Neural-network predictions for possibly hypothetical materials

## Ca6InCu5Ni (Cmmm)
ML-r2SCAN results
unscreened plasma energy of free electrons: 4.3 eV

## Mg5Fe2AsIr6 (Immm)
ML-r2SCAN results
unscreened plasma energy of free electrons: 3.8 eV